Read every value below as a machine-learned estimate of what the stated method would give, not as a calculation or measurement. Some random noise has been added.

Density functional theory with surrogate r²SCAN puts the relaxed separation work for the Pb (001)/Pd₂Si (101̄1) (Fe2P structure) boundary decorated with 1.3e15 Mn atoms per square centimetre (remark: not checked against measurements) at about 2.04 J/m2.
Surrogate r2SCAN+rVV10 work of separation (relaxed, with the impurity staying on whichever surface gives the lower energy) for the Pb (111)/V-terminated V₂AlC (0001) (211 MAX structure) boundary decorated with C at a coverage of 1 ML (remark: this method has passed no lab check, and failed one on pairs that react): 1.7 J/m2.
Q: What is the surrogate r2SCAN+rVV10 relaxed work of adhesion for the Mo (110)/Mo-terminated Mo₂B (001) (CuAl2 structure) junction incorporating a sheet density of 1.6e14 H atoms per cm² (remark: this method has passed no lab check, and failed one on pairs that react)? A: 5.4 J/m2.
Surrogate r²SCAN impurity-modified work of separation for Pt (001) on Sr-terminated SrHfO₃ (101) (orthorhombic perovskite structure) with 1.2e15 atoms/cm² of Ti where the two meet (remark: not checked against measurements): 1.4 J/m2.
Within the surrogate r2SCAN+rVV10 approximation, the relaxed work of separation for the Ir (001)/Bi₂O₃ (010) (bismite structure) stack with 1/3 ML of Cl between the layers (remark: this method failed a lab check: a work of adhesion's change between two substrates) takes the value 0.5 J/m2.
Using surrogate r²SCAN, we find that the relaxed work of separation (impurity left on the energetically preferred surface) for the NiAl (110)/SrO-terminated SrTiO₃ (001) (cubic perovskite structure) stack with 0.12 ML of B between the layers (remark: not checked against measurements) is 1.3 J/m2.
